Predictions of a model fitted to DFT.

Calculations on the AlP/Ga₀.₆₈₇₅In₀.₃₁₂₅P interface grown on GaAs(001) with ML-HSE06 + spin-orbit coupling (remark: this method failed a lab check) yield a conduction band offset (In₀.₃₁₂₅Ga₀.₆₈₇₅P relative to AlP) of 0.6 eV. With ML-HSE06 + spin-orbit coupling, we obtain for In0.3125Ga0.6875As0.0625Sb0.9375/Cd0.5625Mg0.4375S on In0.125Al0.875Sb(001) (remark: this method failed a lab check) a conduction band offset (Cd₀.₅₆₂₅Mg₀.₄₃₇₅S relative to In₀.₃₁₂₅Ga₀.₆₈₇₅As₀.₀₆₂₅Sb₀.₉₃₇₅) of 0.0 eV. Calculations on the Al₀.₈₁₂₅In₀.₁₈₇₅Sb/GaSb₀.₈₇₅As₀.₁₂₅ interface grown on InAs(110) with ML-HSE06 + spin-orbit coupling (remark: this method failed a lab check) yield a conduction band offset (GaAs₀.₁₂₅Sb₀.₈₇₅ relative to In₀.₁₈₇₅Al₀.₈₁₂₅Sb) of -0.5 eV. Calculations on the MgS/Al₀.₈₁₂₅In₀.₁₈₇₅Sb interface grown on GaAs(001) with ML-HSE06 + spin-orbit coupling (remark: this method failed a lab check) yield a conduction band offset (In₀.₁₈₇₅Al₀.₈₁₂₅Sb relative to MgS) of -0.4 eV.